ML-DD-r2SCANH with spin-orbit coupling gives CuO4Sc2 in Fd-3m a predicted band gap of 2.58 eV. ML-hybrid DFT (HSE06) gives C14H8N2O6U in P-1 a predicted band gap of 3.42 eV. ML-HSE06 with spin-orbit coupling predicts that S4Tm2Zn in Pnma (remark: 4f levels left out) has a predicted band gap of 3.30 eV. ML-hybrid DFT (HSE06) gives C13H14FNO7S in P21 a predicted band gap of 4.80 eV. ML-hybrid DFT (HSE06) gives Al2PbSe2Te2 in Cccm a predicted band gap of 2.26 eV. ML-hybrid DFT (HSE06) predicts that Br6CaRbSb in P312 has a predicted band gap of 3.90 eV. ML-hybrid DFT (HSE06) predicts that AlO3Si in P-31m has a predicted band gap of 6.87 eV. ML-hybrid DFT (HSE06) gives Sr2SbO4 in P21/c a predicted band gap of 2.97 eV. ML-hybrid DFT (HSE06) predicts that As2MgSe4 in Fd-3m has a predicted band gap of 1.39 eV. ML-hybrid DFT (HSE06) gives CuAl2S4 in P-42m a predicted band gap of 0.00 eV. ML-hybrid DFT (HSE06) predicts that BaCa4O5 in R-3m has a predicted band gap of 4.11 eV. ML-hybrid DFT (HSE06) gives Mn2P2S9Sn2V in P-1 a predicted band gap of 1.59 eV.